{"formula": "(112) Sr3Ru4O12 surface", "sg": "I4/mmm, #139", "xc": "ML-r2SCAN", "work function [eV]": 4.69}
{"formula": "(010) Ge3Se5 surface", "sg": "Pmmn, #59", "xc": "ML-RPBE", "work function [eV]": 4.97}